Surrogate-model predictions

ML-predicted DFT-r2SCAN gives Pdᵢ migration in θ-alumina (q=+1) a migration barrier of 0.35 eV.
ML-predicted DFT-r2SCAN predicts that diffusion of Cd-site Ti via Cd vacancies in zincblende cadmium telluride (q=0) has a migration barrier of 1.29 eV.
surrogate DFT-HSE06 predicts that a La_Ga-Mo_Ga pair in hexagonal gallium nitride (remark: shallow levels aren't counted) has a donor ionization energy (+/0) of 0.68 eV.
estimated DFT-r2SCAN gives diffusion of C-site Al via C vacancies in rocksalt tantalum carbide a migration barrier of 4.47 eV.
ML-predicted DFT-HSE06 predicts that a Li_Al-Mnᵢ pair in wurtzite aluminum nitride has a binding energy of the complex for neutral pair from neutral constituents (> 0 is attractive) of 5.91 eV.
ML-estimated DFT-HSE06 gives a Zn_Si-Cuᵢ pair in zircon-type hafnium silicate (remark: shallow levels aren't counted) a (2+/+) level relative to the valence band maximum of 0.48 eV.
estimated DFT-HSE06 predicts that a Sn_In-Ta_Zn pair in IGZO in P2/m (alloy with ordered site occupancy) (remark: shallow levels aren't counted) has a (4+/3+) level relative to the valence band maximum of 2.18 eV.
ML-estimated DFT-HSE06 predicts that an Al_C-Pd_C pair in carbon in Fd3̄m has a binding energy of the complex for Al_C⁻ + Pd_C²⁻ ⇌ (Al_C-Pd_C)³⁻ (> 0 is attractive) of -0.91 eV.
estimated DFT-HSE06 predicts that an Ag_Si-N_O pair in α-quartz silica has a binding energy of the complex for Ag_Si⁰ + N_O⁰ ⇌ (Ag_Si-N_O)⁰ (> 0 is attractive) of 3.29 eV.
ML-estimated DFT-r2SCAN gives Hfᵢ migration in tetragonal zirconia (q=+2) a migration barrier of 1.93 eV.
ML-predicted DFT-HSE06 predicts that a F_O-Nb_Hf pair in baddeleyite-type hafnium oxide has a binding energy of the complex for neutral pair from neutral constituents (> 0 is attractive) of 1.45 eV.
ML-predicted DFT-HSE06 gives a P_Ge-Liᵢ pair in diamond-cubic germanium in Fd3̄m (remark: shallow levels aren't counted) a (2+/0) level relative to the valence band maximum of 0.55 eV.